Estimates for ideal, clean interfaces

Q: What does ML-predicted r2SCAN+rVV10 give for P6$_{3}$/mmc V$_{2}$GaC(0001) on a P$\bar{3}$m1 Mg$_{3}$Sb$_{2}$(0001) substrate (remark: this method failed a lab check: work of separation)?
A: The work of separation is 2.68 J/m².

Task: estimate the ML-predicted r2SCAN+rVV10 result for Pm$\bar{3}$m HoTl(111) on a P6$_{3}$/mmc Hf$_{2}$S(0001) substrate.
Answer: work of separation 2.75 J/m²

Q: What does ML-predicted r2SCAN+rVV10 give for R-3c Al2O3(0001) on R-3c IrF3(0001)?
A: The work of separation is 2.8 J/m².

Task: estimate the ML-predicted r2SCAN+rVV10 result for Fm$\bar{3}$m PaAs(100) on a Fd$\bar{3}$m TiW(100) [bcc (100)] substrate.
Answer: work of separation 2.7 J/m²

Q: What does ML-predicted r2SCAN+rVV10 give for P6$_{3}$/mcm Nb$_{5}$N$_{6}$(0001) on a Fdd2 Ag$_{2}$O$_{3}$(010) substrate (remark: this method failed a lab check: work of separation)?
A: The work of separation is 5.84 J/m².

Task: estimate the ML-predicted r2SCAN+rVV10 result for P$\bar{3}$m1 HfSe$_{2}$(0001) on a C2/c MgGeO$_{3}$(11$\bar{1}$) substrate.
Answer: work of separation 0.33 J/m²

Q: What does ML-predicted r2SCAN+rVV10 give for Fm-3m YP(100) on P63/mmc MoSe2(0001) (remark: this method failed a lab check: work of separation)?
A: The work of separation is 0.46 J/m².

Q: What does ML-predicted r2SCAN+rVV10 give for Fm-3m VN(100) on P63/mmc K3As(10-11) (remark: this method failed a lab check: work of separation)?
A: The work of separation is 0.48 J/m².

Task: estimate the ML-predicted r2SCAN+rVV10 result for P6$_{3}$/mmc Zn(0001) on a P4$_{1}$2$_{1}$2 SiO$_{2}$(001) substrate (remark: this method failed a lab check: work of separation).
Answer: work of separation 1.11 J/m²

Task: estimate the ML-predicted r2SCAN+rVV10 result for P6$_{3}$/mmc Mg(0001) on a P$\bar{6}$m2 MoP(0001) substrate.
Answer: work of separation 3.36 J/m²

Task: estimate the ML-predicted r2SCAN+rVV10 result for I4/mmm NbGa$_{3}$(101) on a Pm$\bar{3}$m NdCd(100) substrate.
Answer: work of separation 2.98 J/m²

Q: What does ML-predicted r2SCAN+rVV10 give for Fm$\bar{3}$m TaN(100) on a Fm$\bar{3}$m Li$_{3}$Sb(100) substrate (remark: this method failed a lab check: work of separation)?
A: The work of separation is 1.14 J/m².

Task: estimate the ML-predicted r2SCAN+rVV10 result for Pm-3m HoRh(110) on P-6m2 GaSe(0001) (remark: this method failed a lab check: work of separation).
Answer: work of separation 1.09 J/m²

Task: estimate the ML-predicted r2SCAN+rVV10 result for Pnma Pt$_{3}$Ge$_{2}$(101) on a P$\bar{6}$m2 MoP(10$\bar{1}$0) substrate.
Answer: work of separation 2.09 J/m²

Q: What does ML-predicted r2SCAN+rVV10 give for P6$_{3}$/mmc Ti$_{3}$SiC$_{2}$(0001) on a Pmmn Cu$_{3}$Ge(001) substrate?
A: The work of separation is 4.01 J/m².

Task: estimate the ML-predicted r2SCAN+rVV10 result for Cmce Ga(111) on a P6/mmm LaZn$_{5}$(10$\bar{1}$0) substrate.
Answer: work of separation 2.32 J/m²